Estimates for ideal, clean interfaces

Pm-3m YbIn(100) on a Cmce Ta3I7(001) substrate | estimated r2SCAN+rVV10 (remark: this method failed a lab check: work of separation) | work of separation: 0.9 J/m²
Fm-3m InTe(110) on a Pnnm FeP2(101) substrate | estimated r2SCAN+rVV10 (remark: this method failed a lab check: work of separation) | work of separation: 1.2 J/m²
I41/amd HfSiO4(100) on an I41/a HfGeO4(112) substrate | estimated r2SCAN+rVV10 | work of separation: 2.52 J/m²
P63/mmc Zr2InN(0001) on an I41/amd YSi2(103) substrate | estimated r2SCAN+rVV10 | work of separation: 3.35 J/m²
I-42d CuAlTe2(110) on a Pbca ZnSb(010) substrate | estimated r2SCAN+rVV10 | work of separation: 0.57 J/m²
P4/mmm FePt(100) on R-3m NaN3(01-12) | estimated r2SCAN+rVV10 (remark: this method failed a lab check: work of separation) | work of separation: 1.5 J/m²
Pb(111) on Mo2C(110) (ζ-Fe2N structure) | estimated r2SCAN+rVV10 (remark: this method has passed no lab check, and failed one on pairs that react) | work of separation: 2.35 J/m²
Fd-3m ScNi2(100) on a Pm-3n V3Sb(110) substrate | estimated r2SCAN+rVV10 | work of separation: 4.84 J/m²
F-43m InP(111)B on a Pnma BaCu2Se2(101) substrate | estimated r2SCAN+rVV10 | work of separation: 1.05 J/m²
Pnma Cr3C2(100) on a Fm-3m Pd(110) substrate | estimated r2SCAN+rVV10 | work of separation: 4.68 J/m²
NiAl(110)–NbSi2(11−21) interface | estimated r2SCAN+rVV10 (remark: this method has passed no lab check, and failed one on pairs that react) | work of separation: 3.09 J/m²
P-3m1 SrZn2As2(10-11) on a Cmcm InPO4(010) substrate | estimated r2SCAN+rVV10 | work of separation: 0.73 J/m²
Pnma IrSi(011) on P63/mmc Sr(10-10) | estimated r2SCAN+rVV10 | work of separation: 2.33 J/m²
Fm-3m LaTe(100) on P21/m Ta2Se3(10-1) | estimated r2SCAN+rVV10 | work of separation: 1.01 J/m²
C2/c Y2SiO5(11-1) on a Pnma SnSe(100) substrate | estimated r2SCAN+rVV10 | work of separation: 0.58 J/m²
Fm-3m Ir(100) on P-6m2 TaN(10-10) | estimated r2SCAN+rVV10 | work of separation: 3.34 J/m²
Fd-3m Si(110) on Fm-3m Rb2O(110) | estimated r2SCAN+rVV10 | work of separation: 1.42 J/m²
P63/mmc Sr(10-11) on an I-42d CuGaSe2(101) substrate | estimated r2SCAN+rVV10 (remark: this method failed a lab check: work of separation) | work of separation: 1.86 J/m²
P-3m1 CaZn2As2(10-11) on an I-42d CuPN2(110) substrate | estimated r2SCAN+rVV10 | work of separation: 0.91 J/m²
Pm-3m YbIn(111) on a P42/mnm CoGa3(001) substrate | estimated r2SCAN+rVV10 | work of separation: 2.48 J/m²
Cc Cu2SiSe3(010) on a F-43m CuCl(110) substrate | estimated r2SCAN+rVV10 | work of separation: 0.65 J/m²
I41/amd WB(112) on a Fm-3m LiI(100) substrate | estimated r2SCAN+rVV10 (remark: this method failed a lab check: work of separation) | work of separation: 0.71 J/m²
Pm-3m PdCu3(100) on Fd-3m La2Sn2O7(100) | estimated r2SCAN+rVV10 (remark: this method failed a lab check: work of separation) | work of separation: 1.54 J/m²
Im-3m W(100) on a P-3m1 CaMg2N2(0001) substrate | estimated r2SCAN+rVV10 (remark: this method failed a lab check: work of separation) | work of separation: 2.28 J/m²
I41/amd Sn(100) on an I4/mmm CaO2(001) substrate | estimated r2SCAN+rVV10 (remark: this method failed a lab check: work of separation) | work of separation: 0.52 J/m²
P63/mmc Re(10-10) on a Fm-3m AgBr(100) substrate | estimated r2SCAN+rVV10 (remark: this method failed a lab check: work of separation) | work of separation: 1.61 J/m²
I4/mcm Mo5Si3(101) on a P6/mmm SrPd5(0001) substrate | estimated r2SCAN+rVV10 | work of separation: 4.05 J/m²
Cmcm SrSn(001) on a Fmmm Cs2P3(001) substrate | estimated r2SCAN+rVV10 (remark: this method failed a lab check: work of separation) | work of separation: 0.22 J/m²
Fm-3m Co2MnGe(110) on a P63/mmc Ti3Al(0001) substrate | estimated r2SCAN+rVV10 | work of separation: 4.61 J/m²
Fd-3m LaNi2(111) on a C2/m Nb2Se(100) substrate | estimated r2SCAN+rVV10 | work of separation: 1.95 J/m²
CoAl(110)–Ni2Si(100) interface | estimated r2SCAN+rVV10 (remark: this method has passed no lab check, and failed one on pairs that react) | work of separation: 3.78 J/m²
I41/amd Sn(101) on a P21/c MoO2(100) substrate | estimated r2SCAN+rVV10 | work of separation: 0.84 J/m²